Approximate values: calculated results with some random noise added.

Entry for the C–Na complex (C_{Si}–Na_{i}) in low quartz (O2Si) (remark: C_Si–Na_i can rearrange into a lower defect): approximate HSE06 Eb (positive means attraction) for neutral pair from neutral constituents = 1.97 eV.
The approximate HSE06 prediction for the Eb (positive means attraction) for neutral pair from neutral constituents of the F–vacancy complex (F_{O}–V_{O}) in hexagonal La2O3 (P-3m1) (remark: a level of F_O(0) may be missing) is -0.2 eV.
For the Eb (positive means attraction) for neutral pair from neutral constituents for the Cl–H complex (Cl_{Se}–H_{i}) in sphalerite SeZn, the approximate HSE06 value is 2.15 eV.
In approximate HSE06, the Eb (positive means attraction) for neutral pair from neutral constituents associated with the Sr–Ta complex (Sr_{Hf}–Ta_{Hf}) in monoclinic HfO2 (remark: the host may rearrange around Sr_Hf(0)) is about 3.7 eV.
According to approximate HSE06, the Eb (positive means attraction) for neutral pair from neutral constituents for a vacancy of B next to interstitial H in cubic BAs (F-43m) equals 2.76 eV.
Applied to Be on B's site next to Mg on B's site in h-BN (P63/mmc) (remark: Be_B–Mg_B(0) has rearranged away from the named sites), approximate HSE06 gives the Eb (positive means attraction) for neutral pair from neutral constituents as 1.31 eV.
For reference, the approximate HSE06 Eb (positive means attraction) for neutral pair from neutral constituents for Al on Zn's site next to In on Zn's site in zinc-blende ZnSe (F-43m) is 0.04 eV.
The approximate HSE06 value of the Eb (positive means attraction) for neutral pair from neutral constituents for the F–Y complex (F_{O}–Y_{La}) in hexagonal La2O3 (remark: a level of F_O(0) may be missing) is -0.1 eV.
If approximate HSE06 is used for the Sc–Ga complex (Sc_{Ga}–Ga_{i}) in wurtzite GaN (remark: the host may rearrange around Sc_Ga–Ga_i(0)), the resulting Eb (positive means attraction) for neutral pair from neutral constituents is about 0.05 eV.
The Eb (positive means attraction) for neutral pair from neutral constituents obtained with approximate HSE06 for Hf on Al's site next to N on O's site in rhombohedral LaAlO3 (R-3c) is 4.04 eV.
According to approximate HSE06, the Eb (positive means attraction) for neutral pair from neutral constituents for the Mg–vacancy complex (Mg_{Si}–V_{N}) in β-N4Si3 (P6_3/m) equals about 5.0 eV.
Turning to the Be–Mg complex (Be_{Ga}–Mg_{Ga}) in beta-Ga2O3, the approximate HSE06 Eb (positive means attraction) for neutral pair from neutral constituents amounts to about 0.58 eV.
System: the Li–vacancy complex (Li_{Be}–V_{O}) in bromellite (BeO); functional: approximate HSE06; Eb (positive means attraction) for neutral pair from neutral constituents: 4.52 eV.
System: a hafnium–oxygen divacancy (V_{Hf}–V_{O}) in monoclinic HfO2 (P2_1/c) (remark: the host may rearrange around v_Hf–v_O(0); the host may rearrange around v_Hf(0)); functional: approximate HSE06; Eb (positive means attraction) for neutral pair from neutral constituents: 6.28 eV.
